Estimates for ideal, clean interfaces

| Formula | Functional | Remark | Interfacial cleavage energy [J m⁻²] |
|---|---|---|---|
| Os(0001)/aluminium diboride-type YB₂(10−11) interface | surrogate r²SCAN+rVV10 | this method has passed no lab check, and failed one on pairs that react | 4.08 |